According to ML-r2SCAN+rVV10, from the Fermi surface, Lu₂SbSe (Pnnm, orthorhombic) has a mean plasma frequency of 4.17 eV.
According to ML-r2SCAN meta-GGA, Sc₆VFe₂Ru₉ (P3̄m1, trigonal) has a plasma frequency of 3.79 eV.
At the ML-r2SCAN meta-GGA level, MnCo₃Al₂ (P3̄m1, trigonal) shows a plasma frequency of 2.98 eV.
At the ML-r2SCAN meta-GGA level, Sr₅Al₆ (Immm, orthorhombic) shows a plasma frequency of 2.47 eV.
At the ML-r2SCAN meta-GGA level, Sr₂MnPd₃Sn₄ (P4̄m2, tetragonal) shows a plasma frequency of 3.94 eV.
According to ML-r2SCAN meta-GGA, Ta₂NbNi₈Ge₃Ru (F222, orthorhombic) has a plasma frequency of 2.25 eV.
At the ML-r2SCAN meta-GGA level, Ta₅WCrC₅ (Cmmm, orthorhombic) shows a plasma frequency of 3.76 eV.
At the ML-r2SCAN meta-GGA level, Sc₄NiTb₂ (R3̄m, rhombohedral) shows a plasma frequency of 2.09 eV.
According to ML-r2SCAN meta-GGA, TbLuZnGa₄ (P3m1, trigonal) has a plasma frequency of 2.82 eV.
At the ML-r2SCAN+rVV10, from the Fermi surface level, Sr₂TaTl₂V₃O₁₂ (Fm3̄m, cubic) shows a mean plasma frequency of 1.66 eV.
According to ML-r2SCAN meta-GGA, Y₂Fe₃InSi₄ (Cm, monoclinic) has a plasma frequency of 1.85 eV.
According to ML-r2SCAN meta-GGA, BaMg₂In₂ (I4/mmm, tetragonal) has a plasma frequency of 4.54 eV.